crystal	space group	case	functional	energy of formation [eV]
ZrRu7Se16	Immm	neutral Ru vacancy, Ru-rich	ML-r²SCAN	1.66
RbMn4S8	R-3m	neutral missing manganese atom (VMn), Mn-rich	ML-r²SCAN	3.53
Sb2NiSe7	C2/m	neutral missing nickel atom (VNi), Ni-rich	ML-r2SCAN+rVV10	1.82
TiCo12Cu3Pd3	R-3m	neutral Ti vacancy, Ti-rich	ML-r²SCAN	2.80
KBa2P5O15	Pc	neutral missing oxygen atom (VO), O-rich	ML-r²SCAN	3.72
Ba2NbO4	I4/mmm	neutral O vacancy, O-rich	ML-r²SCAN	6.19
BiNi3O6	P2_12_12_1	neutral missing oxygen atom (VO), O-rich	ML-r²SCAN	1.61
Cu16B15PS32	P-4	neutral S vacancy, S-rich	ML-r²SCAN	2.68